Surrogate-model predictions

[estimated r2SCAN+rVV10] Cmcm CrB(111) on Fm-3m TbAs(100): W_sep = 2.02 J/m²